# Surrogate-model predictions for materials that may not exist (not first-principles results)

ML-r²SCAN+rVV10 with HSE06 band edges predicts that Ba(110) on top of X1 oxyorthosilicate-structured La2SiO5(100) has an n-type Schottky barrier height of 1.25 eV.
ML-r²SCAN+rVV10 with HSE06 band edges gives Na(110) on top of Ga2O3(01−12) (corundum type) an n-type Schottky barrier height of 0.48 eV.
ML-r²SCAN+rVV10 with HSE06 band edges gives Ce(111) on top of rutile-structured MgF2(110) an n-type Schottky barrier height of 1.97 eV.
ML-r²SCAN+rVV10 with HSE06 band edges predicts that Pb(111) on top of wurtzite-structured ZnO(10−10) has an n-type Schottky barrier height of -0.05 eV.
ML-r²SCAN+rVV10 with HSE06 band edges predicts that RuAl(110) on top of spinel-structured ZnGa2O4(001) has an n-type Schottky barrier height of 0.77 eV.
ML-r²SCAN+rVV10 with HSE06 band edges predicts that In(101) on top of fluorite-structured SrF2(110) has an n-type Schottky barrier height of 3.34 eV.
ML-r²SCAN+rVV10 with HSE06 band edges gives Zr(0001) on top of fluorite-structured CaF2(110) an n-type Schottky barrier height of 2.75 eV.
ML-r²SCAN+rVV10 with HSE06 band edges gives Rh(001) on top of rutile-structured SnO2(110) an n-type Schottky barrier height of 0.10 eV.